Surrogate-model predictions

Compound	Space group	System	Theory	Remark	Result
HfO2	Pca21	Cu migration by the interstitial mechanism, polar orthorhombic, charge -1	ML-estimated r²SCAN	-	migration barrier 1.12 eV
diamond cubic silicon	Fd-3m, cubic	As–O complex (As_Si–O_Si)	estimated HSE	-	binding energy (energy released on pairing) for Fermi level in the middle of the gap 1.21 eV
cubic gallium phosphide	-	As–Na complex (As_Ga–Na_i)	surrogate HSE	-	binding energy (energy released on pairing) for Fermi level at the conduction band minimum 0.43 eV
HZO	Pc, monoclinic	In–Ti complex (In_Zr–Ti_Zr), atomically ordered alloy	ML-estimated HSE	shallow levels aren't counted	(0/1-) level relative to the valence band maximum 0.74 eV
TiO2	P42/mnm	Pt migration by the interstitial mechanism, rutile, charge 0	estimated HSE	-	migration barrier 0.95 eV
2H-molybdenum disulfide	P63/mmc, hexagonal	In–Na complex (In_Mo–Na_i)	surrogate HSE	shallow levels aren't counted	(0/1-) level relative to the valence band maximum 0.14 eV
4H-silicon carbide	-	Se–Sn complex (Se_Si–Sn_Si)	surrogate HSE	shallow levels aren't counted	(2+/1+) level's depth below the conduction band minimum 1.21 eV
cubic yttrium oxide	-	vacancy–K complex (V_O–K_i)	surrogate HSE	-	binding energy (energy released on pairing) for Fermi level in the middle of the gap -0.33 eV
wurtzite aluminum nitride	-	vacancy–K complex (V_Al–K_i)	ML-predicted HSE	-	binding energy (energy released on pairing) for neutral pair from neutral constituents 6.05 eV
wurtzite gallium nitride	-	As hopping between interstitial positions, charge state +1	surrogate r²SCAN	-	migration barrier 0.93 eV
CuAu-I ordered InGaAs2	P-4m2	interstitial H next to interstitial Li, an ordered alloy	ML-estimated HSE	-	binding energy (energy released on pairing) for neutral pair from neutral constituents 0.03 eV
zinc-blende CdTe	F-43m	interstitial Ni next to interstitial O	estimated HSE	-	binding energy (energy released on pairing) for neutral pair from neutral constituents 0.26 eV
HfSiO4	I41/amd	C migration by the vacancy mechanism, zircon-type, on O's site, paired with a vacancy of O, charge +2	surrogate r²SCAN	-	migration barrier 2.41 eV
alpha-alumina	R-3c, rhombohedral	N–Sn complex (N_O–Sn_Al)	ML-estimated HSE	shallow levels aren't counted	(1+/0) level relative to the valence band maximum 1.99 eV
diamond (carbon)	-	N–Pd complex (N_C–Pd_C)	surrogate HSE	-	binding energy (energy released on pairing) for neutral pair from neutral constituents 4 eV
beta-Ga2O3	C2/m	Mo on Ga's site next to Ti on Ga's site	estimated HSE	-	binding energy (energy released on pairing) for (Mo_Ga–Ti_Ga)^{4+} from Mo_Ga^{3+} + Ti_Ga^{1+} -1 eV